| Formula | Symmetry | Functional | Mass per unit volume [g/cm³] |
|---|---|---|---|
| rubidium niobate (RbNbO3) | Fd-3m | ML-r2SCAN | 4.90 |
| ScZr6Au2 | P-3m1 | ML-r2SCAN | 8.51 |